Q: What does ML-r2SCAN+rVV10 give for orthorhombic lead indium telluride (PbIn4Te7) (space group Pmn2_1, orthorhombic)?
A: The bulk modulus is 17.5 GPa.

Q: What does ML-r2SCAN meta-GGA give for tetragonal magnesium calcium fluoride (Mg2CaF6) (space group P4_2/mnm, tetragonal)?
A: The bulk modulus is 92 GPa.

Task: estimate the ML-GGA-PBEsol result for triclinic KLi5Ca6V5SbO24 (space group P1, triclinic).
Answer: bulk modulus 66 GPa

Q: What does ML-r2SCAN meta-GGA give for tetragonal hafnium titanium telluride (Hf2TiTe2) (space group I4/mmm, tetragonal)?
A: The bulk modulus is 40.7 GPa.